compound	method	remark	result
La0.5Y0.5Sc0.25In0.75O3/KTaxNb1−xO3 (x = 0.75), coherently strained to (001)-oriented NaTa0.25Nb0.75O3	an ML model of a dielectric-dependent hybrid + SOC	this method failed a lab check	barrier height for electrons going from La0.5Y0.5Sc0.25In0.75O3 to KTa0.75Nb0.25O3 -2.31 eV
PbHf0.25Sn0.75O3/PbHfO3 on SrTiO3(001)	an ML model of a dielectric-dependent hybrid + SOC	this method failed a lab check	barrier height for electrons going from PbHf0.25Sn0.75O3 to PbHfO3 0.07 eV
LaAlxSc1−xO3 (x = 0.75)/CaZrxTi1−xO3 (x = 0.25), coherently strained to (001)-oriented K0.5Ag0.5NbO3	an ML model of a dielectric-dependent hybrid + SOC	this method failed a lab check	barrier height for electrons going from LaAl0.75Sc0.25O3 to CaZr0.25Ti0.75O3 -2.08 eV
β-Al1.25In0.25Ga0.5O3/β-(AlxGa1−x)2O3 (x = 0.375), coherently strained to (−201)-oriented β-Al0.75In0.5Ga0.75O3	an ML model of a dielectric-dependent hybrid + SOC	this method failed a lab check	barrier height for electrons going from β-Al1.25In0.25Ga0.5O3 to β-Al0.75Ga1.25O3 -0.24 eV
NaSbO3/Ba0.5Ca0.5Sn0.75Ti0.25O3, coherently strained to (001)-oriented LaGaO3	an ML model of a dielectric-dependent hybrid + SOC	this method failed a lab check	barrier height for electrons going from NaSbO3 to Ba0.5Ca0.5Sn0.75Ti0.25O3 2.20 eV
SrTixGe1−xO3 (x = 0.25)/BiGaO3, coherently strained to (001)-oriented K0.5Ag0.5NbO3	an ML model of a dielectric-dependent hybrid + SOC	this method failed a lab check	barrier height for electrons going from SrTi0.25Ge0.75O3 to BiGaO3 0.08 eV
β-Ga2O3/β-(AlxGa1−x)2O3 (x = 0.125), coherently strained to (010)-oriented β-In0.25Ga1.75O3	an ML model of a dielectric-dependent hybrid + SOC	this method failed a lab check	barrier height for electrons going from β-Ga2O3 to β-Al0.25Ga1.75O3 0.22 eV
BaxSr1−xHfO3 (x = 0.5)/NaTaxNb1−xO3 (x = 0.5), coherently strained to (001)-oriented Sr0.5Pb0.5ZrO3	an ML model of a dielectric-dependent hybrid + SOC	this method failed a lab check	barrier height for electrons going from Ba0.5Sr0.5HfO3 to NaTa0.5Nb0.5O3 -2.18 eV
SrZrO3/SrxPb1−xHfO3 (x = 0.5), coherently strained to (001)-oriented PbHfO3	an ML model of a dielectric-dependent hybrid + SOC	this method failed a lab check	barrier height for electrons going from SrZrO3 to Sr0.5Pb0.5HfO3 -0.38 eV
BaxSr1−xZrO3 (x = 0.5)/KTaO3, coherently strained to (001)-oriented KTa0.25Nb0.75O3	an ML model of a dielectric-dependent hybrid + SOC	this method failed a lab check	barrier height for electrons going from Ba0.5Sr0.5ZrO3 to KTaO3 -1.57 eV
LaAlxIn1−xO3 (x = 0.25)/LaScO3, coherently strained to (001)-oriented KTaO3	an ML model of a dielectric-dependent hybrid + SOC	this method failed a lab check	barrier height for electrons going from LaAl0.25In0.75O3 to LaScO3 0.66 eV
β-Al0.75In0.5Ga0.75O3/β-In0.25Ga1.75O3 on β-Al0.75In0.5Ga0.75O3(−201)	an ML model of a dielectric-dependent hybrid + SOC	this method failed a lab check	barrier height for electrons going from β-Al0.75In0.5Ga0.75O3 to β-In0.25Ga1.75O3 -0.32 eV